Formula  Space group  Method  (ρλ)_max (worst transport axis) [×10⁻¹⁶ Ω m²]
ordered Ba0.5Sr0.5Ag2Ge  R-3m, No. 166  ML-r2SCAN meta-GGA  72
LaRh4Al8  I4/mmm, No. 139  ML-r2SCAN meta-GGA  21.5
MgNi2RhB  P4/mmm  ML-r2SCAN meta-GGA  131
Sc20CuRu16Pt3  P4/mmm  ML-r2SCAN meta-GGA  12.7
Ba2F4FeSi3  P-4m2  ML-r2SCAN meta-GGA  408
Y2Pt2As3  C2/m, No. 12  ML-r2SCAN meta-GGA  52
Mn4AlZn  Pnma, No. 62  ML-r2SCAN meta-GGA  29.0
Zr6Bi2Te  Pm  ML-r2SCAN meta-GGA  46.7
Ca8Au2Zn  Cm, No. 8  ML-r2SCAN meta-GGA  35.8
Ti6Zn2Ga3Pt9  R-3, No. 148  ML-r2SCAN meta-GGA  52
CrPtAs  P-62m, No. 189  ML-r2SCAN meta-GGA  41.7
TiCrFe4  Cmmm, No. 65  ML-r2SCAN meta-GGA  14.5
MgAu3Cu2  Cmmm  ML-r2SCAN meta-GGA  10.2
La4Ge2As  I-42d, No. 122  ML-r2SCAN meta-GGA  39.9
Mg4Zn3Sn  P4/mmm, No. 123  ML-r2SCAN meta-GGA  9.7
Zr3Pd4Fe4  C2/m, No. 12  ML-r2SCAN meta-GGA  26.8
Ca8Zn2RuRh6Au3  Amm2  ML-r2SCAN meta-GGA  44.2
SrCa2Co6PtB2  R-3m, No. 166  ML-r2SCAN meta-GGA  51
Sr2IrZn  P63/mmc  ML-r2SCAN+rVV10  21.7
Sc10GaFe3Co3Ru3  P-3m1, No. 164  ML-r2SCAN meta-GGA  29.6
CoPt2AgAl4  R-3m, No. 166  ML-r2SCAN meta-GGA  22.1
YMn2Al  P6_3/mmc, No. 194  ML-r2SCAN meta-GGA  42.3
Pt2Sn2Bi  P4/m  ML-r2SCAN meta-GGA  20.5
Ca3La7In2  P-31m, No. 162  ML-r2SCAN meta-GGA  52